Predictions of a model fitted to DFT for known or invented materials (not simulated directly):

formula; space group; functional; shear modulus [GPa]
TlVF6; Cmc21, no. 36; ML-r2SCAN+rVV10; 9.1
HfZr3Fe6Al2; R3m, no. 160; ML-DFT-r2SCAN; 86